Compound	Method	Remark	Result
AlGaN2 (010) [Pmc21] [wurtzite (10-10)]/InNbO4 (110) [P2/c] heterointerface	ML-r2SCAN+rVV10 with HSE06 band edges	-	valence band offset (AlGaN2 relative to InNbO4) 1.57 eV
Al0.75Ga0.25As0.25Sb0.75/In0.875Ga0.125As0.8125P0.1875 heterostructure grown on InP(001)	ML-HSE06 with spin–orbit coupling	this method failed a lab check	conduction band offset (In0.875Ga0.125As0.8125P0.1875 relative to Al0.75Ga0.25As0.25Sb0.75) -1.02 eV